ML estimates

At the ML-r2SCAN+rVV10 on a learned potential's paths level, Ga diffusion via vacancies in cubic ordered GaAs0.875P0.125 (F-43m) (ion charge: 3, path: the easiest) shows an Em of 2.07 eV. According to ML-r2SCAN on a learned potential's paths, Se diffusion via vacancies in triclinic V4Sb7Se17 (P1) (path: the easiest) has an Em of 0.87 eV. According to ML-HSE06 on a learned potential's paths, Sr interstitial migration in cubic SrO (Fm-3m) (ion charge: 2, path: the easiest) has an Em of 0.54 eV. According to ML-r2SCAN on a learned potential's paths, N interstitial migration in rhombohedral Mo3N2 (R-3m) (path: the easiest) has an Em of 2.46 eV. According to ML-r2SCAN+rVV10 on a learned potential's paths, I diffusion via vacancies in monoclinic Cs2RbK3I6 (C2/m) (ion charge: -1, path: the easiest) has an Em of 0.58 eV. At the ML-r2SCAN on a learned potential's paths level, B interstitial migration in orthorhombic Mg2Rh2B (Cmce) (path: the easiest) shows an Em of 1.05 eV. According to ML-r2SCAN on a learned potential's paths, Sc interstitial migration in triclinic Rb3Sc2AlF12 (P-1) (ion charge: 2, path: the easiest) has an Em of 1.82 eV. According to ML-r2SCAN+rVV10 on a learned potential's paths, Li diffusion via vacancies in trigonal LiBaAsSe3 (P-3) (ion charge: 2, path: the easiest) has an Em of 0.61 eV. At the ML-HSE06 on a learned potential's paths level, Mg diffusion via vacancies in orthorhombic Ac2Mg2Rh2C4N3 (Pna2_1) (ion charge: 2, path: the easiest) shows an Em of 1.39 eV. At the ML-r2SCAN on a learned potential's paths level, O diffusion via vacancies in orthorhombic Mg2Mn3O8 (Pmn2_1) (ion charge: -2, path: the easiest) shows an Em of 1.04 eV. According to ML-r2SCAN+rVV10 on a learned potential's paths, Sb diffusion via vacancies in rhombohedral Ge3Bi2Sb6 (R-3m) (path: the easiest) has an Em of 0.73 eV. According to ML-HSE06 on a learned potential's paths, La diffusion via vacancies in orthorhombic LaAuO3 (Pnma) (ion charge: 3, path: the easiest) has an Em of 2.32 eV.